Within ML-r2SCAN+D3, non-crystalline AsTeSe (atomic ratio As:Te:Se = 19:62:19) (remark: a learned potential made the glass) is found to have a formation energy of 0.1 eV/atom.
Within ML-DFT-r2SCAN, amorphous Se82La18 oxide (remark: a learned potential made the glass) is found to have a formation energy of -1.8 eV/atom.
non-crystalline Si₂₈.₈Sc₅.₅O₆₅.₈ was studied in ML-DFT-r2SCAN (remark: a learned potential made the glass), where its formation energy equals -3.0 eV/atom.
Within ML-DFT-r2SCAN, non-crystalline Si₁₇.₉Sr₁₇.₁La₄.₈O₆₀.₂ (remark: a learned potential made the glass) is found to have a formation energy of -3.2 eV/atom.
amorphous Sr38Si35Al27 oxide was studied in ML-DFT-r2SCAN (remark: a learned potential made the glass), where its formation energy equals -3.2 eV/atom.
non-crystalline Ge₂₆.₃Ti₇O₆₆.₇ was studied in ML-DFT-r2SCAN (remark: a learned potential made the glass), where its formation energy equals -2.3 eV/atom.
Within ML-r2SCAN+D3, non-crystalline GeSeS (atomic ratio Ge:Se:S = 45:9:46) (remark: a learned potential made the glass) is found to have a formation energy of -0.2 eV/atom.
non-crystalline Al₁₈.₇Sc₁₄.₈Si₅.₄O₆₁.₁ was studied in ML-DFT-r2SCAN (remark: a learned potential made the glass), where its formation energy equals -3.3 eV/atom.
non-crystalline Al–Si–Sr–O–N (19.5 at.% Al, 14 at.% Si, 5.5 at.% Sr, 57.3 at.% O and 3.7 at.% N) was studied in ML-DFT-r2SCAN (remark: a learned potential made the glass), where its formation energy equals -3.0 eV/atom.
Within ML-DFT-r2SCAN, non-crystalline Al₁₈.₂Si₁₀.₂Y₉.₅O₆₂ (remark: a learned potential made the glass) is found to have a formation energy of -3.3 eV/atom.
Within ML-DFT-r2SCAN, non-crystalline Mg₂₉.₄Si₁₀.₁Al₄.₄O₅₆.₁ (remark: a learned potential made the glass) is found to have a formation energy of -2.9 eV/atom.
Within ML-DFT-r2SCAN, amorphous Al58Si42 oxynitride with 33% N (remark: a learned potential made the glass) is found to have a formation energy of -2.3 eV/atom.